Rb9Li3Pb4Au8 (space group Ima2), Li vacancy / ML-hybrid DFT (HSE06) (remark: further charges may be stable) / E(0/-) - E_VBM: 0.16 eV
Hf2Te(100)/SiO2(100) (P41212) junction / ML-r²SCAN+rVV10 (remark: this method failed a lab check) / separation work: 2.37 J/m2
YRh2(111)/Rh2O3(100) junction / ML-r²SCAN+rVV10 (remark: this method failed a lab check) / separation work: 4.08 J/m2
F8In2TeTl (space group #1) / ML-r²SCAN and r²SCAN+rVV10 / εs: 13.2